Machine-learning estimates, not calculations

## alpha-quartz SiO2 [P3221], As occupying one Si site directly beside the K interstitial
estimated HSE06 results
remark: shallow levels aren't counted
transition level above valence band (+1/0): 3.02 eV

## m-HfO2, nearest-neighbour pair of Fe at an interstitial site and Nb occupying one Hf site
ML-estimated HSE06 results
remark: shallow levels aren't counted
thermodynamic +1/0 level above the valence band: 3.75 eV

## bixbyite Sc2O3, W on Sc's site next to W on Sc's site
estimated HSE06 results
remark: shallow levels aren't counted
-1/-2 ionization level above the VBM: 5.15 eV

## 2H-WSe2, substitutional B on the W sublattice paired with Mo on the W site
surrogate HSE06 results
remark: shallow levels aren't counted
transition level above valence band (-2/-3): 1.2 eV

## HfZrO4 [Pc], N_O-N_i pair, an ordered alloy
estimated HSE06 results
remark: shallow levels aren't counted
(+3/+2) level measured from the valence band maximum: 1.55 eV

## monoclinic ZrO2 [P21/c], interstitial Cu next to interstitial O
ML-predicted HSE06 results
remark: shallow levels aren't counted
ε(+2/0) above the valence band maximum: 1.95 eV

## molybdenite (MoS2) [P63/mmc], As on S's site next to Sb on Mo's site
surrogate HSE06 results
remark: shallow levels aren't counted
0/-1 ionization level above the VBM: 0.28 eV

## β-Ga2O3, I_O-Na_Ga pair
ML-predicted HSE06 results
remark: shallow levels aren't counted
(+4/+1) level measured from the valence band maximum: 1.05 eV

## ZrSiO4 [I41/amd], Zr monovacancy in the first coordination shell of Ta substituting for Si
estimated HSE06 results
remark: shallow levels aren't counted
ε(+1/-1) above the valence band maximum: 1.34 eV

## fluorite CaF2, substitutional Mn on the Ca sublattice paired with the Ca vacancy
ML-HSE06 results
remark: shallow levels aren't counted
position of the -1/-2 level above the VBM: 4.24 eV

## silicon, Sc_Si-Cl_i complex
estimated HSE06 results
remark: shallow levels aren't counted
ε(+1/0) above the valence band maximum: 0.12 eV

## rutile SnO2, Ge on Sn's site next to N on O's site
ML-predicted HSE06 results
remark: shallow levels aren't counted
transition level above valence band (+5/+4): 0.47 eV